Surrogate-model predictions

Within ML-estimated r2SCAN+rVV10, CaF2(110) covered by Mg(0001) (remark: this method failed a lab check: a work of adhesion's change between two substrates) is found to have an interface separation energy of 0.46 J/m^2.
Within ML-estimated r2SCAN+rVV10, I4/mmm Pt2Si(101) on Pm-3m SrTiO3(110) (remark: this method failed a lab check: work of separation) is found to have a work of separation per unit area of 1 J/m^2.